{"formula": "Sn3O3N2", "sg": "Cmcm", "case": "(010) surface, from the bulk band edges", "xc": "ML-DFT-r2SCAN", "VBM depth below vacuum [eV]": 6.77}
{"formula": "strontium palladium sulfide SrPd3S4", "sg": "No. 5", "xc": "ML-r2SCAN+rVV10", "remark": "without LO-TO splitting", "ω_max(Γ) [cm⁻¹]": 387}
{"formula": "Hg7Cd8MnS16", "sg": "P1", "case": "(11-3) surface", "xc": "ML-DFT-r2SCAN", "E_surf [J/m^2]": 0.37}
{"formula": "interface between Sr(111) and BaF2(111)", "xc": "ML-r2SCAN+rVV10", "remark": "this method failed a lab check", "ideal work of separation [J/m^2]": 0.44}
{"formula": "rubidium sodium magnesium bromide RbNaMgBr4", "sg": "No. 99", "xc": "ML-DFT-r2SCAN", "estimated band gap Eg [eV]": 4.36}
{"formula": "melt-quenched amorphous 60.6SnO2·18.1Ga2O3·11In2O3·10.3GeO2", "xc": "ML-r2SCAN+rVV10", "remark": "a learned potential made the glass", "Young modulus [GPa]": 121}
{"formula": "melt-quenched amorphous 79.5GeO2·20.5Ga2O3", "xc": "ML-r2SCAN+rVV10", "remark": "a learned potential made the glass", "Young modulus [GPa]": 60}
{"formula": "zirconium osmium silicide Zr2OsSi2", "sg": "No. 127", "case": "(211) face", "xc": "ML-DFT-r2SCAN", "E_surf [J/m^2]": 2.15}
{"formula": "interface between Au(111) and Ca-ended CaZrO3(010)", "xc": "ML-r2SCAN+rVV10", "remark": "this method failed a lab check", "ideal work of separation [J/m^2]": 0.86}
{"formula": "FePt/ZrO2", "xc": "ML-DFT-r2SCAN", "remark": "a learned potential made the glass; this method failed a lab check", "eWF [eV]": 4.74}
{"formula": "Sc4NiIn12 intermetallic", "sg": "No. 229", "xc": "ML-DFT-r2SCAN", "formation energy [eV per atom]": -0.32}
{"formula": "Na2MnSiO4(011) surface", "sg": "No. 7", "case": "from the bulk band edges", "xc": "ML-r2SCAN+U", "VBM depth below vacuum [eV]": 4.41}